Properties predicted by machine learning for known or invented materials (not simulated directly).

With ML-r²SCAN+rVV10 with HSE06 band edges, we obtain for S-site Bi in GeS2 in #14 (at the defect's most favorable μ limit) (remark: further charges may be stable) a formation energy with the Fermi level at midgap of 1.58 eV.

With ML-DFT (r2SCAN), we obtain for the (130) surface of Y2AgZn5 in Cmcm a NH2 adsorption energy (r2SCAN) of -1.31 eV.

With ML-DFT (r2SCAN), we obtain for cesium chromium telluride (CsCr4Te4) in #65 a bulk modulus of 24.6 GPa.

Calculations on a film of La(111) on TiN(110) (rock salt structure) with ML-r²SCAN+rVV10 (remark: this method failed a lab check) yield a work of separation (WoS) of 3.17 J/m2.

Calculations on monolayer ZrS3 on Pt(111) with ML-r²SCAN+rVV10 yield an unrelaxed work of adhesion of 1.41 J/m2.

With ML-r²SCAN+rVV10, we obtain for B13C2(01-12) on a MoP(10-11) substrate, fit 4 (remark: this method failed a lab check) a work of interfacial separation of 3.82 J/m2.

With ML-DFT (r2SCAN), we obtain for CuTl3F9 in C2221 an electron effective mass of 3.1 m₀.

Calculations on the β-Al1.25In0.5Ga0.25O3/β-(Al0.25Ga0.75)2O3 heterojunction on a (−201) β-Al0.75Ga1.25O3 substrate with an ML model of a dielectric-dependent hybrid+SOC (remark: this method failed a lab check) yield a conduction band offset of the second layer with respect to the first layer of -0.19 eV.